ML-r2SCAN meta-GGA predicts that tetragonal Ca₂Cu₃AlSn₄ [P4̄m2] has a lowest bare plasma energy over all polarisations of 1.97 eV.
ML-r2SCAN meta-GGA gives YNbOsGe2 [I-4m2] a Debye sound velocity vD of 2.63 km/s.
ML-r2SCAN meta-GGA predicts that monoclinic scandium metaphosphate [Cc] has a vibrational contribution to the free energy at 298 K of 78 meV atom⁻¹.
ML-r2SCAN meta-GGA gives tetragonal RaScO₂F [P4/mmm] a vt of 3.28 km/s.
ML-r2SCAN+rVV10 with HSE06 band edges predicts that the point defect Cdᵢ in tetragonal CdMgS₂ [I4̄2d] (in the growth regime where the defect forms most readily) (remark: further charges may be stable) has a defect formation energy at the valence band maximum (q = -1) of 6.80 eV.
ML-r2SCAN+rVV10 shifted to the HSE06 gap predicts that monoclinic Cs₃LiIr₂Cl₄F₈ [C2/c] has a birefringence at 589 nm of 0.33.
ML-r2SCAN meta-GGA predicts that monoclinic La₃Ta₃V₃Rh₈ [C2/m] has a r.m.s. Fermi speed of 2.46 ×10⁵ m/s.
ML-HSE06+SOC predicts that the InₓAl₁₋ₓN (x = 0.125)–AlₓGa₁₋ₓN (x = 0.25) heterointerface (substrate: In₀.₁₈₇₅Ga₀.₈₁₂₅N(0001)) has an estimated Eg(Al₀.₂₅Ga₀.₇₅N) of 3.21 eV.